Surrogate-model predictions:

Q: What does ML-r2SCAN+rVV10 give for melt-quenched amorphous Si$_{0.46}$C$_{0.44}$O$_{0.05}$H$_{0.05}$ (density 2.242 g/cm³) (remark: a learned potential made the glass)?
A: The formation energy per atom is 0.05 eV/atom.

Task: estimate the ML-r2SCAN+rVV10 result for amorphous Zr45Ti33Co22 oxide (remark: a learned potential made the glass).
Answer: formation energy per atom -3.24 eV/atom

Task: estimate the ML-r2SCAN+rVV10 result for melt-quenched amorphous Ti$_{0.6}$Ta$_{0.16}$Ge$_{0.12}$Nb$_{0.12}$O$_{2.14}$ (remark: a learned potential made the glass).
Answer: formation energy per atom -3.00 eV/atom

Task: estimate the ML-r2SCAN+rVV10 result for melt-quenched amorphous Si$_{0.62}$Y$_{0.2}$Ta$_{0.18}$O$_{1.99}$ (remark: a learned potential made the glass).
Answer: formation energy per atom -3.13 eV/atom

Q: What does ML-r2SCAN+rVV10 give for melt-quenched amorphous B$_{0.7}$Hf$_{0.2}$Y$_{0.1}$O$_{1.6}$ (remark: a learned potential made the glass)?
A: The formation energy per atom is -2.96 eV/atom.

Q: What does ML-r2SCAN+rVV10 give for amorphous In51Zn19As16Mg14 oxide (remark: a learned potential made the glass)?
A: The formation energy per atom is -1.88 eV/atom.

Q: What does ML-DFT (r2SCAN) give for a-Co$_{0.49}$Fe$_{0.38}$B$_{0.13}$ (remark: a learned potential made the glass)?
A: The formation energy per atom is 0.04 eV/atom.

Q: What does ML-r2SCAN+rVV10 give for melt-quenched amorphous Si–C–N (8 at.% Si, 87 at.% C and 5 at.% N, density 3.176 g/cm³) (remark: a learned potential made the glass)?
A: The formation energy per atom is 0.54 eV/atom.

Q: What does ML-r2SCAN+rVV10 give for amorphous Mn67W33 oxide (remark: a learned potential made the glass)?
A: The formation energy per atom is -2.00 eV/atom.

Task: estimate the ML-DFT (r2SCAN) result for amorphous Co54Fe36Ta10 (remark: a learned potential made the glass).
Answer: formation energy per atom 0.06 eV/atom

Task: estimate the ML-r2SCAN+rVV10 result for melt-quenched amorphous HfLaO$_x$N$_y$ (Hf:La = 65:35, O:N = 75:25) (remark: a learned potential made the glass).
Answer: formation energy per atom -3.22 eV/atom

Q: What does ML-r2SCAN+rVV10 give for melt-quenched amorphous Zn$_{0.57}$Si$_{0.3}$Ga$_{0.13}$O$_{1.365}$ (remark: a learned potential made the glass)?
A: The formation energy per atom is -2.16 eV/atom.

Q: What does ML-r2SCAN+rVV10 give for amorphous Mo81Si14La5 oxide (remark: a learned potential made the glass)?
A: The formation energy per atom is -2.40 eV/atom.

Q: What does ML-r2SCAN+rVV10 give for amorphous P10Se53As37 (remark: a learned potential made the glass)?
A: The formation energy per atom is 0.00 eV/atom.

Task: estimate the ML-r2SCAN+rVV10 result for amorphous P50Ca29B21 oxide (remark: a learned potential made the glass).
Answer: formation energy per atom -2.75 eV/atom

Q: What does ML-r2SCAN+rVV10 give for amorphous Al62Si20B18 oxynitride with 50% N (remark: a learned potential made the glass)?
A: The formation energy per atom is -2.07 eV/atom.

Task: estimate the ML-r2SCAN+rVV10 result for a-GeO2-Al2O3 (molar ratio 93.6:6.4) (remark: a learned potential made the glass).
Answer: formation energy per atom -1.86 eV/atom

Q: What does ML-r2SCAN+rVV10 give for amorphous B78H22 at 2.391 g/cm³ (remark: a learned potential made the glass)?
A: The formation energy per atom is 0.20 eV/atom.

Q: What does ML-r2SCAN+rVV10 give for amorphous Hf56Se28Te16 (remark: a learned potential made the glass)?
A: The formation energy per atom is -0.84 eV/atom.

Q: What does ML-r2SCAN+rVV10 give for melt-quenched amorphous Mg$_{0.26}$Sb$_{0.3}$S$_{0.44}$ (remark: a learned potential made the glass)?
A: The formation energy per atom is -0.77 eV/atom.

Task: estimate the ML-r2SCAN+rVV10 result for melt-quenched amorphous Ge$_{0.16}$Sb$_{0.35}$S$_{0.49}$ (remark: a learned potential made the glass).
Answer: formation energy per atom -0.15 eV/atom

Task: estimate the ML-r2SCAN+rVV10 result for melt-quenched amorphous Zn$_{0.44}$In$_{0.35}$Ge$_{0.21}$O$_{1.385}$ (remark: a learned potential made the glass).
Answer: formation energy per atom -1.70 eV/atom

Task: estimate the ML-r2SCAN+rVV10 result for melt-quenched amorphous Fe$_{0.62}$H$_{0.38}$ (density 1.626 g/cm³) (remark: a learned potential made the glass).
Answer: formation energy per atom 0.12 eV/atom

Q: What does ML-r2SCAN+rVV10 give for melt-quenched amorphous Sn$_{0.87}$Hf$_{0.13}$O$_2$ (remark: a learned potential made the glass)?
A: The formation energy per atom is -1.99 eV/atom.